{"formula": "As1 Ca1 Sb1 Sr2(100)", "sg": "P4/mmm", "case": "from the bulk band edges", "xc": "ML-r²SCAN+rVV10", "ionization energy [eV]": 2.68}
{"formula": "Ge4Se3O", "sg": "Pmn21", "case": "(110) surface, from the bulk band edges", "xc": "ML-DFT-HSE06", "ionization energy [eV]": 4.98}
{"formula": "B3 Ba4 K1 N6(310)", "sg": "Im-3m", "case": "from the bulk band edges", "xc": "ML-DFT-HSE06", "ionization energy [eV]": 2.58}
{"formula": "Ba1 Fe1 La1 O4(001)", "sg": "P2_12_12_1", "case": "from the bulk band edges", "xc": "ML-DFT-HSE06", "ionization energy [eV]": 4.81}